MnLa3 in P63/mmc, No. 194; ML-DFT-PBEsol; lead of parallel spins over the best other order -12 meV per magnetic atom
Na3Ga3Te2O12 in R-3c, No. 167, at 300 K; ML-DFT (r2SCAN); median free path (heat carriers) 37 nm
Bi2Se2S in Pnma, No. 62; ML-r2SCAN shifted to the HSE06 gap + spin-orbit coupling; refractive index at long wavelengths 4.12
Ba3TeO6 in C2/c; ML-r2SCAN+rVV10; predicted least direct gap 4.13 eV
Sr3Hf2In2Ni4 in Cmm2, No. 35; ML-DFT (r2SCAN); interband ε2 (0.5 eV) 55
SrCo2Ge2 in P4/nmm, No. 129; ML-DFT (r2SCAN); cohesive energy with spin-orbit coupling 3.96 eV/atom
PdBiB in Fmmm, No. 69; ML-DFT (r2SCAN); reflectance (650 nm) 58.9 %
Hf2VC3 in P-3m1; ML-DFT (r2SCAN); reflectance (550 nm) 45.0 %
Rb3MgCl5 in I4/mcm, No. 140; ML-DFT (r2SCAN); r2SCAN gap without the coupling 5.35 eV
Sr8Zr3Ti4SnO24 in P-1, No. 2; ML-DFT (r2SCAN); Young's modulus 246 GPa
C2Li8Mn2N2Se2 in P-1, No. 2; ML-r2SCAN+rVV10 shifted to the HSE06 gap; birefringence at long wavelengths 0.44
body-centered tetragonal In(101)/rhombohedral CsICl2(01-12) interface, coincidence cell 3; ML-r2SCAN+rVV10; shortest distance across 2.73 Å
a-Si0.61La0.28Zn0.11Ox; ML-r2SCAN+rVV10 (remark: a learned potential made the glass); mean coordination of the cations 4.89
Ca2Ir12P7 in P-6, No. 174; ML-DFT (r2SCAN); states at Fermi level with spin-orbit coupling 0.433 per eV per atom
KBeLaF6 in P21/m; ML-r2SCAN shifted to the HSE06 gap; predicted onset above band gap 0.095 eV
Sc6In3ReRhW4 in P312, No. 149; ML-DFT (r2SCAN); size of the spin polarisation at Fermi level 3.1 %